Neural-network predictions for possibly hypothetical materials.

| Compound | Symmetry | Case | Functional | Remark | Result |
|---|---|---|---|---|---|
| WSeS | R3m | V(W) defect, in the growth regime where the defect forms most readily | ML-r²SCAN+rVV10 with HSE06 band edges | further charges may be stable | defect formation energy E^f for a mid-gap Fermi level 3.7 eV |
| BaAuTaO5 | R-3c | - | ML-r2SCAN meta-GGA | without LO-TO splitting | highest Γ-point phonon frequency 828 cm⁻¹ |
| Cs2LiScCl6 | Fm-3m | - | ML-r2SCAN meta-GGA | - | r2SCAN high-frequency relative permittivity 3.0 |
| crystalline Nb3HfC4 electrode on amorphous alumina, with 2 O/nm² at the interface | - | - | ML-r2SCAN meta-GGA | a learned potential made the glass | unrelaxed work of separation 2.8 J/m² |